Estimates, from a fitted model

# ML-estimated C12 [gigapascals]; ML-estimated thermal conductivity [W/(m K)]; ML-estimated volume per atom [Å^3]; ML-estimated bulk modulus B [GPa]; ML-estimated formation enthalpy [eV/atom]
LiTe$_2$Y (space group R-3m, no. 166), 20.2, 1.70, 28.5, 33.1, -1.49
La$_{1.3}$Sr$_{0.7}$CuO$_4$, 91, 3.08, 13.29, 122, -2.71
Tl0.2Sn0.8Pd1.87, 116, 19.4, 16.75, 136, -0.54
Br$_2$Nd$_2$O$_4$Si, 49.7, 1.92, 17.42, 75, -3.24
F$_2$Ni$_{0.1}$Xe$_{0.9}$, 11.9, 1.29, 20.5, 13.8, -0.78
Ni$_4$O$_9$Ta$_2$, 142, 4.92, 10.49, 189, -2.11
PbMg$_{0.1}$Nb$_{0.9}$O$_3$, 72, 1.29, 13.76, 96, -2.29
B$_2$InNi$_2$Y, 97, 23.3, 13.25, 151, -0.50